Estimated by a model fitted to DFT

tantalum(100) on top of ScPtSb(100) was studied in ML-r²SCAN+rVV10 (remark: this method failed a lab check: work of separation), where its work of separation equals 2.95 J/m². tantalum diboride (10-11) on top of Ca3SiO(110) was studied in ML-r²SCAN+rVV10 (remark: this method failed a lab check: work of separation), where its work of separation equals 1.59 J/m². AgCd2GaS4(100) on top of silicon carbide (100) [F-43m] was studied in ML-r²SCAN+rVV10, where its work of separation equals 2.48 J/m². Within ML-r²SCAN+rVV10, tungsten carbide (10-11) on top of titanium dioxide (101) [I41/amd] (remark: this method failed a lab check: work of separation) is found to have a work of separation of 2.15 J/m². AlInAs2(001) [zincblende (100)] on top of zinc gallium telluride (100) was studied in ML-r²SCAN+rVV10, where its work of separation equals 0.43 J/m². hafnium dihydride (101) on top of PdCoO2(01-15) was studied in ML-r²SCAN+rVV10, where its work of separation equals 3.27 J/m². potassium(111) on top of trigonal lanthanum oxide (0001) was studied in ML-r²SCAN+rVV10 (remark: this method failed a lab check: work of separation), where its work of separation equals 0.33 J/m². CuAu3(111) on top of tin dioxide (101) was studied in ML-r²SCAN+rVV10 (remark: this method failed a lab check: work of separation), where its work of separation equals 1.49 J/m².